# Approximate values from a learned model for materials that may not exist (not simulated directly)

formula  symmetry  system  method  remark  result
V2Ir5Pd  Amm2  -  ML-DFT-r2SCAN  -  plasma energy ħω_p 4.10 eV
In0.125Ga0.875P0.9375Sb0.0625/Al0.8125Ga0.1875P on AlAs0.875Sb0.125(001)  -  -  ML-HSE06 + SOC  this method failed a lab check  band offset CBM(second layer) − CBM(first layer) -0.33 eV
NdRhGe3  I4mm  (001) surface  ML-RPBE  -  E_ad of H using RPBE -0.09 eV
CaCoOTe  R3  -  ML-r²SCAN+U  -  B_0 55 GPa
La2Co3Sn4  Cmce  -  ML-DFT-r2SCAN  -  formation energy per atom -0.33 eV/atom
RaTi6O13  P-1  -  ML-DFT-r2SCAN  without LO-TO splitting  highest optical phonon frequency at Γ 844 1/cm
amorphous La58Co42 oxide  -  -  ML-r²SCAN+rVV10  a learned potential made the glass  formation energy E_f -2.98 eV/atom
monoclinic La2Si2O7(001) grown on orthorhombic YF3(101)  -  -  ML-r²SCAN+rVV10 with HSE06 band edges  -  band offset VBM(film) − VBM(substrate) 3.01 eV
MgGa2GeO6  R-3m  O-site F (F_O)  ML-DFT-HSE06  further charges may be stable  (+/0) defect level above the top of the valence band 4.47 eV
Na2SnGe3S9  P-3m1  at 300 K  ML-r²SCAN+rVV10  -  isotopically pure lattice thermal conductivity 1.15 W/(m K)
Mn-doped Ag at 650 K  -  -  ML-DFT-r2SCAN  -  grain boundary segregation free energy -0.01 eV
LiYP4O12  C2/c  Li and Y on each other's sites, charge: 0  ML-DFT-r2SCAN  -  site-exchange energy for two neighboring atoms 1.78 eV